Approximate values from a learned model for known or invented materials:

ML-r2SCAN run on AgAu31S16 (R-3m), at 300 K finished: isotopically pure lattice thermal conductivity = 0.69 W/(m K)
ML-r2SCAN run on tetragonal AcOBr (#129), calculated at 300 K finished: isotopically pure lattice thermal conductivity = 4.8 W/(m K)
ML-r2SCAN run on rhombohedral Cs8AuIn8Ga3 (#167), temperature: 300 finished: mean lattice thermal conductivity with one isotope of each element at 300 K by the Boltzmann equation in r2SCAN = 0.240 W/(m K)
ML-r²SCAN+rVV10 run on trigonal ZnS2 (#164) finished: mean lattice thermal conductivity with one isotope of each element at 300 K by the Boltzmann equation in r2SCAN = 2.94 W/(m K)
ML-r2SCAN run on rhombohedral YAl5B6O18 (#155), calculated at 300 K finished: isotopically pure lattice thermal conductivity = 11.5 W/(m K)
ML-r2SCAN run on orthorhombic SrGa2B2O7 (#63), calculated at 300 K finished: isotopically pure lattice thermal conductivity = 2.90 W/(m K)
ML-r²SCAN+rVV10 run on AgAlB4Te8 (C2), at 300 K finished: isotopically pure lattice thermal conductivity = 2.70 W/(m K)
ML-r2SCAN run on monoclinic ZnTeO4 (#13), calculated at 300 K finished: isotopically pure lattice thermal conductivity = 6.1 W/(m K)